Estimated by a model fitted to DFT

TiIr3(110)/MgSc2S4(110); estimated r2SCAN+rVV10 (remark: this method failed a lab check: work of separation); W_sep: 2.3 J/m^2
Ru(0001) on an OsO2(101) (rutile structure) substrate; estimated r2SCAN+rVV10 (remark: this method has passed no lab check, and failed one on pairs that react); W_sep: 3.3 J/m^2